Within ML-hybrid DFT (HSE06), Li substituting for Zn (Li_Zn) in ZnTe (P63mc) (remark: further charges may be stable) is found to have a transition level above valence band (0/-1) of 0.07 eV.
Within ML-hybrid DFT (HSE06), a missing S atom (v_S) in Ba2O(SO4) (C2/m) (remark: further charges may be stable) is found to have a transition level above valence band (0/-1) of 2.35 eV.